Neither calculated nor measured, every value below is a machine-learned model's estimate of what the named method would find. Some random noise has been added.

The ML-estimated HSE06 functional places the binding energy (cost of moving the two defects far apart, all species neutral) for one Fe atom in place of a host Al atom adjacent to Bi substituting for Al in θ-Al2O3 at 1.27 eV.
Modelling an interstitial Li atom at the plane of contact between amorphous La2O3 and Ge(001) (remark: an idealized interface; a learned potential made the glass) with ML-estimated r2SCAN, one finds that the dopant segregation energy (positive if the dopant prefers the semiconductor interior to every interface site) is -1.7 eV.
We report the ML-estimated r2SCAN bulk-to-interface segregation energy for In on a host lattice site in the interfacial region of ScGe/Ge(111) (remark: an idealized interface) as -0.4 eV.
The entry for an interface between ScSb and Si(001) containing the Sn-on-Si substitution (remark: an idealized interface) records the ML-estimated r2SCAN segregation energy (negative when the best interface site is more stable than a site inside the semiconductor) as -1.0 eV.
With ML-estimated r2SCAN, the interfacial work of separation for a film of Sb(0001) on TiO2(110) (rutile structure) with N at 5.2 atoms per nm² at the interface (remark: not checked against measurements) is about 0.02 J/m2.
Applied to Au(111) in contact with PdSi(111) (MnP structure) across an interface containing F at 0.59 monolayer coverage (remark: this method has passed no lab check, and failed one on pairs that react), ML-estimated r2SCAN+rVV10 gives the work of separation (relaxed, with the impurity staying on whichever surface gives the lower energy) as 0.4 J/m².
Note that the ML-estimated r2SCAN film-substrate work of separation (including relaxation, with the impurity remaining on the surface where it is more stable) for a layer of Ni(111) on a substrate of Ta-ended TaN(0001) (ε-TaN structure) with 1/4 ML of H sandwiched between them (remark: not checked against measurements) is 4.5 J/m2.
With ML-estimated r2SCAN, the work of separation (relaxed separated slabs minus the joined interface, per unit area, with the impurity on its preferred side) for Sn(100) on Li3PO4(110) (lithiophosphate structure) with C at a coverage of 1.08 ML between them (remark: not checked against measurements) is 0.1 J/m².
The ML-estimated r2SCAN+rVV10 value of the impurity-modified work of separation for In(101)/orthorhombic perovskite-type YAlO3(100) with 1.1e15 atoms/cm² of Zr between film and substrate (remark: this method failed a lab check: a work of adhesion's change between two substrates) is 2.74 J/m2.
According to ML-estimated HSE06, the binding energy (energy released when two neutral defects form a neutral pair) for S substituting for Ge as a nearest neighbour of the F-on-Ge substitution in SiGe (F-43m) equals 1.8 eV.
Turning to Bi(0001) deposited over S at 1 monolayer coverage on B-ended HfB2(0001) (aluminium diboride structure) (remark: this method has passed no lab check, and failed one on pairs that react), the ML-estimated r2SCAN+rVV10 relaxed interfacial work of separation amounts to about 0.74 J/m².
The work of adhesion (energy per area to part the interface into relaxed surfaces, leaving the impurity where the energy is lower) that ML-estimated r2SCAN assigns to CuAu(101) on 4H-type SiC(10-10) with 3.2 atoms of Cl per square nanometre between them (remark: not checked against measurements) is 0.8 J/m2.
For the defect-pair binding energy (all species neutral, positive for attraction) for a complex of Li at a site normally held by Ge and the La-on-Ge substitution at nearest-neighbour separation in SiGe, ordered as zinc blende (the real alloy is random), the ML-estimated HSE06 value is about 2.0 eV.
Within the ML-estimated HSE06 approximation, the neutral-state binding energy for a defect pair in zinc-blende ZnTe with Ti at an interstitial site next to the Ru_Zn substitutional defect takes the value 2.73 eV.
For the pairwise binding energy for the nearest-neighbour configuration of an extra Ni atom between lattice sites and Sc occupying one Al site in AlN (remark: all defects neutral), the ML-estimated HSE06 value is about 0.89 eV.
Within ML-estimated r2SCAN, the solute segregation energy (energy with the dopant at its preferred interface site less that with it in the semiconductor) for a substitutional Ge atom at the interface that Si(111) forms with Ir2Si (remark: an idealized interface) comes to -0.45 eV.
Density functional theory with ML-estimated HSE06 puts the stepwise interstitial binding energy for the dopant-decorated vacancy MgV in germanium after capturing the Fe interstitial (remark: all defects neutral) at 2.3 eV.
Within ML-estimated r2SCAN+rVV10, the interfacial work of separation (both surfaces relaxed, impurity retained by the one that binds it more strongly) for the Rh(001)-on-baddeleyite-type HfO2(-111) interface carrying a sheet density of 9.2e14 F atoms per cm² (remark: this method failed a lab check: a work of adhesion's change between two substrates) comes to 1.81 J/m2.
